{"formula": "RhSn8VSc2", "sg": "P4/mmm", "xc": "ML-r²SCAN", "E_form [eV/atom]": -0.28}
{"formula": "YTa2Ru3", "sg": "P-3m1", "xc": "ML-r²SCAN", "E_form [eV/atom]": -0.39}
{"formula": "Au2Cu8Si", "sg": "Cmmm", "xc": "ML-r²SCAN", "E_form [eV/atom]": -0.02}
{"formula": "Sn4ZnRh2", "sg": "R-3m", "xc": "ML-r²SCAN", "E_form [eV/atom]": -0.32}
{"formula": "Pt2IrMg3Ta3", "sg": "P-62m", "xc": "ML-r²SCAN", "E_form [eV/atom]": -0.51}
{"formula": "Al3Ba7N2", "sg": "P2/m", "xc": "ML-r²SCAN", "E_form [eV/atom]": -0.38}
{"formula": "CoH10C4OS2Cl3", "sg": "P1", "xc": "ML-r2SCAN+rVV10", "E_form [eV/atom]": -0.38}
{"formula": "LuCs3Ge2O8", "sg": "P-3m1", "xc": "ML-r²SCAN", "E_form [eV/atom]": -2.08}
{"formula": "K2GaAlS4", "sg": "I-4", "xc": "ML-r²SCAN", "E_form [eV/atom]": -1.33}
{"formula": "Sn2CdBeSb4", "sg": "I-42m", "xc": "ML-r2SCAN+rVV10", "E_form [eV/atom]": -0.03}
{"formula": "TlRb2SbCl6", "sg": "Fm-3m", "xc": "ML-r2SCAN+rVV10", "E_form [eV/atom]": -1.55}
{"formula": "NaRh2O4", "sg": "Pmmn", "xc": "ML-r²SCAN", "E_form [eV/atom]": -1.14}
{"formula": "Zn3Cd5Te4Se4", "sg": "Pmmn", "xc": "ML-HSE06", "E_form [eV/atom]": -0.66}
{"formula": "SnCrNi2O6", "sg": "R3", "xc": "ML-r2SCAN+U", "E_form [eV/atom]": -1.64}
{"formula": "RhTiZr", "sg": "P4/nmm", "xc": "ML-r²SCAN", "E_form [eV/atom]": -0.61}
{"formula": "In2Zn3Te6", "sg": "C2", "xc": "ML-r²SCAN", "E_form [eV/atom]": -0.51}
{"formula": "Li4V3Ti3O7(TeO6)(TeO3)", "sg": "Cm", "xc": "ML-r2SCAN+U", "E_form [eV/atom]": -2.44}
{"formula": "GaIr2Mo8", "sg": "C2/m", "xc": "ML-r²SCAN", "E_form [eV/atom]": -0.10}
{"formula": "La2CdN", "sg": "P-3m1", "xc": "ML-r²SCAN", "E_form [eV/atom]": -0.91}
{"formula": "BiAuCs2", "sg": "Cmcm", "xc": "ML-r2SCANh", "E_form [eV/atom]": -0.55}
{"formula": "Fe3Cr4PuO12", "sg": "P1", "xc": "ML-r2SCAN+U", "E_form [eV/atom]": -2.29}
{"formula": "S6O17", "sg": "P-3m1", "xc": "ML-r2SCAN+rVV10", "E_form [eV/atom]": -1.12}
{"formula": "CaCuGeO4", "sg": "P2_1/c", "xc": "ML-HSE06", "E_form [eV/atom]": -1.90}
{"formula": "Pt2Y", "sg": "Immm", "xc": "ML-LDA", "E_form [eV/atom]": -1.08}